A fitted model's guesses (not calculations):

ML-r²SCAN+rVV10 run on Ra2HOI in C2/m, monoclinic finished: CBM effective mass = 0.61 m_0
ML-DFT-r2SCAN run on ErRh2B2C in I4/mmm, tetragonal (remark: 4f levels left out) finished: predicted band-gap energy = 0.00 eV